Rough figures, taken from calculations and perturbed at random

| Crystal | Space group | Case | Theory | Result |
|---|---|---|---|---|
| wurtzite gallium(III) nitride | - | calcium-germanium pair (Ca<sub>Ga</sub>–Ge<sub>Ga</sub>) | approximate hybrid DFT (HSE06) | E<sub>bind</sub> ((Ca<sub>Ga</sub>-Ge<sub>Ga</sub>)<sup>+</sup> from Ca<sub>Ga</sub><sup>0</sup> + Ge<sub>Ga</sub><sup>+</sup>, positive if bound) 0.06 eV |
| 2H-MoS2 | P63/mmc | C on S's site next to Cl on S's site | approximate hybrid DFT (HSE06) | E<sub>bind</sub> (neutral pair from neutral constituents, positive if bound) 1.52 eV |